Machine-learning estimates, not calculations

We ran surrogate r2SCAN+rVV10 on the orthorhombic CrB<sub>4</sub>(001)/cubic Ir(110) interface and found that its work of separation is 4.87 J/m².

When I4/mcm CoSn2(100) on Pm-3m VRh3(110) is calculated with surrogate r2SCAN+rVV10, the work of separation is 4.31 J/m².

We ran surrogate r2SCAN+rVV10 on the orthorhombic PtSi(011)/cubic Ac(111) interface and found that its work of separation is 2.83 J/m².

We ran surrogate r2SCAN+rVV10 on the cubic Na(111)/cubic Nb<sub>3</sub>Pt(110) interface and found that its work of separation is 1.74 J/m².

We ran surrogate r2SCAN+rVV10 on the cubic VIr<sub>3</sub>(110)/cubic TiRe(111) interface and found that its work of separation is 6.47 J/m².

We ran surrogate r2SCAN+rVV10 on the cubic Nb<sub>3</sub>Ge(100)/cubic Mo<sub>3</sub>Si(110) interface and found that its work of separation is 4.8 J/m².

We ran surrogate r2SCAN+rVV10 on the tetragonal Nb<sub>5</sub>Si<sub>3</sub>(110)/cubic Ag(111) interface and found that its work of separation is 2.71 J/m².

We ran surrogate r2SCAN+rVV10 on the rhombohedral KSmS<sub>2</sub>(10-14)/cubic HfO<sub>2</sub>(110) interface and found that its work of separation is 0.88 J/m².